README: all listed values are machine-learned estimates of what the stated method would give and should not be cited as calculations or measurements. Some random noise has been added.

With the ML-predicted HSE06 hybrid DFT functional, the binding energy of the complex for neutral defects (> 0 is attractive) for a substitutional Y impurity at the Si site neighboring the Zn interstitial in sinoite (Si2N2O) works out to 5.66 eV.
Note on the (Fe_Ge + O_i) complex in Ge: binding energy (positive if they attract) (between neutral defects) with ML-predicted HSE06 hybrid DFT is 0.2 eV.
What does ML-predicted HSE06 hybrid DFT give for the association energy (neutral pair from neutral constituents, energy released on pairing) of Bi on O's site next to interstitial Nb in rhombohedral LaAlO3 (R-3c)? 4.62 eV.
Checked the ML-predicted HSE06 hybrid DFT association energy (neutral defects, positive if bound) for Ca on Ge's site next to Fe on Si's site in zinc-blende SiGe (F-43m, an ordered alloy) and got 2.0 eV.
As for one Se atom in place of a host Si atom at the Si (001) face beneath a layer of TaRh3 (relaxed from COD 1537859) (remark: an idealized interface), the segregation energy (dopant energy at the best interface site minus that inside the semiconductor) with ML-predicted r2SCAN meta-GGA comes out at -2.0 eV.
Next is C on O's site next to C on O's site in α-Al2O3 (R-3c), where ML-predicted HSE06 hybrid DFT puts the complex binding energy (energy cost of separating the pair) for neutral defects at 2.3 eV.
If you need the incremental interstitial binding energy for a single SV defect in diamond-cubic Ge (Fd-3m, cubic) with interstitial Fe attached (remark: all defects neutral), ML-predicted HSE06 hybrid DFT gives 3.29 eV.
Going by ML-predicted r2SCAN meta-GGA, the relaxed work of separation (impurity left on the energetically preferred surface) for Zn (0001) on CrB-structured TaB (111) with 12.3 atoms of B per square nanometre trapped beneath the film (remark: not checked against measurements) should be 1.6 J/m2.
